All values below are estimates from a machine-learned model of what the named method would give, not calculations or measurements. Some random noise has been added.

With exchange and correlation described by ML-estimated HSE06, the binding energy (cost of moving the two defects far apart, all species neutral) for P occupying one O site directly beside an empty Sr lattice site in SrTiO3 is 2.7 eV.
With exchange and correlation described by ML-estimated HSE06, the neutral-pair binding energy for the Pd interstitial immediately neighbouring one Sb atom in place of a host Al atom in wurtzite AlN is 1.6 eV.
Applied to H at a site normally held by O paired with the Ni interstitial at nearest-neighbour distance in rutile TiO2, ML-estimated HSE06 gives the pair dissociation energy (energy needed to split the neutral pair into isolated neutral defects) as about 2.0 eV.
For Pd substituting for Al with Au at an interstitial site as its nearest neighbour in LaAlO3 (R-3c), ML-estimated HSE06 gives the pair stabilization energy (energy saved by combining two neutral defects into a neutral complex) as about 1.99 eV.
The short answer is that the ML-estimated HSE06 binding energy (energy released when two neutral defects form a neutral pair) for Sr at a site normally held by Mo and one Li atom in an interstitial position side by side in bulk 2H-MoS2 is 1.4 eV.
As for a pair of adjacent defects in anatase TiO2 comprising the S_O substitutional defect and a single vanadium atom replacing Ti, the neutral complex binding energy with ML-estimated HSE06 comes out at 0.1 eV.
Going by ML-estimated HSE06, the binding energy (separated minus paired, all defects neutral) for a defect pair in monolayer WS2 with an added Sc atom on top of the layer next to C on the S sublattice should be 3.8 eV.
In the ML-estimated HSE06 description of a vacancy left by a missing Te atom and Sc occupying one Cd site on neighbouring sites in CdTe, the binding energy (neutral pair relative to its separate neutral parts, positive if bound) is about 0.4 eV.
The entry for Te at a site normally held by O and F on the O sublattice side by side in quartz-type GeO2 records the ML-estimated HSE06 pair dissociation energy (energy needed to split the neutral pair into isolated neutral defects) as -0.30 eV.
